| Crystal | Symmetry | Functional | Remark | Result |
|---|---|---|---|---|
| amorphous B87Al13 oxynitride with 20% N | - | ML-r2SCAN+rVV10 | a learned potential made the glass | Young's modulus of elasticity 57 GPa |
| Cu$_5$MgNa$_8$ | P-1 | ML-r2SCAN | - | incompressibility 21.3 GPa |